* GePt4C5 (I-4m2): ML-HSE06 estimated band gap 0.00 eV
* Se4(Sc2S6)3 (P21): ML-r²SCAN and r²SCAN+rVV10 electronic permittivity 7.22
* Gd₅Ta₂Al₃S₉O₈ (#8): ML-HSE06, on the structure from r²SCAN electronic permittivity 5.37
* V₂Ga₅/GaAs(001): ML-r²SCAN with HSE06 band edges (remark: this method failed a lab check) electron barrier 0.64 eV
* amorphous La₀.₃₉Si₀.₃₄B₀.₁₅P₀.₁₂O₁.₇₉: ML-r²SCAN+rVV10 (remark: a learned potential made the glass) density 4.19 g/cm³
* amorphous Al52Hf35Ta13 oxide: ML-r²SCAN+rVV10 (remark: a learned potential made the glass) formation energy -3.38 eV/atom
* crystalline Mo on an a-HfSiO₄ substrate, with 7 O/nm² at the interface: ML-r2SCAN (remark: a learned potential made the glass) unrelaxed work of separation 1.15 J/m²
* V6IrSi (Pm-3): ML-r2SCAN estimated band gap 0.00 eV
* amorphous Ge₅₅Se₃₂Te₁₃: ML-r²SCAN+rVV10 (remark: a learned potential made the glass) formation energy -0.03 eV/atom
* MgTi₂Si₄O₁₂ (#1), neutral O monovacancy, O-rich: ML-r2SCAN formation energy 5.62 eV
* LiAlO2F2 (P21), (001) surface: ML-r²SCAN+rVV10 surface energy 0.75 J/m²
* Na₂O(110)/CuZn(110) interface: ML-r²SCAN+rVV10 with HSE06 band edges electron barrier 0.77 eV